{"formula": "amorphous B55C27Si8O10 at 1.605 g/cm³", "xc": "ML-r2SCAN+rVV10", "remark": "a learned potential made the glass", "elastic modulus (E) [GPa]": 107}
{"formula": "Hf₂₈.₁Pb₇.₉O₆₄ glass", "xc": "ML-r2SCAN+rVV10", "remark": "a learned potential made the glass", "elastic modulus (E) [GPa]": 104}